Estimates, from a fitted model

For each compound: ML-estimated band gap [eV]; ML-estimated heat of formation [eV/atom]; ML-estimated shear modulus [GPa]
Ba0.97Sr0.03F2 is 10.46, -4.19, 25.2
CrRhCaO4 is 1.78, -2.20, 86
Cu2GeS2.1Se0.9 is 1.47, -0.36, 29.0
Zn3Tl2Se4 is 1.97, -0.65, 17.2
Ba11Ge3MoPbO9 is 0.84, -2.22, 24.7
SrGeP2 is 1.62, -0.69, 24.8
YTlS2 is 2.08, -1.69, 26.7
Zn3In2S5.95O0.05 is 2.79, -0.83, 23.8
Bi1.8Fe0.2O3 is 2.48, -1.28, 30.2
Gd0.5Y2.5O4Cl is 5.62, -3.74, 53
In0.06Ga0.94As is 1.32, -0.40, 44.2
AlGd0.08La0.92O3 is 6.06, -3.74, 113
InCl3O9 is 6.18, -0.34, 10.6
CuCo(CN)4 is 3.08, 0.30, 11.2
Na9Sc3Ge6Pt2O25 is 3.13, -2.21, 38.3
InVSe2S8 is 1.47, -0.40, 10.0
Bi2Li7Br7O15 is 3.49, -0.92, 16.0
Cd0.4Zn0.6GeAs2 is 0.89, -0.17, 35.2
CrTe2Tl is 0.08, -0.38, 20.1
Mn2P3Cl is 0.92, -0.62, 54
RbNdTe2O6 is 3.55, -2.03, 20.9
Fe2Ge2O7 is 2.68, -1.80, 55
Fe3Be5O9F is 2.65, -2.50, 84
Na4Si3Ru2O12 is 1.93, -2.31, 41.9
FeGaLu2O6 (Pnma, orthorhombic) is 2.35, -2.92, 82
Eu0.96Sr0.04HgSnS4 is 2.13, -1.03, 18.2
Ga0.878In0.122As0.02Sb0.98 is 0.59, -0.20, 31.0
BaSn0.3Cu2Ge0.7Se4 is 1.73, -0.84, 22.1
LiH3Ir1.5Ru0.5O6 is 0.72, -1.13, 34.6
PbTe0.8Se0.2 is 0.24, -0.38, 23.8
Cs2Pt0.8Mn0.2I6 is 1.31, -0.94, 6.3
Mn0.9Fe0.1O is 3.44, -1.95, 54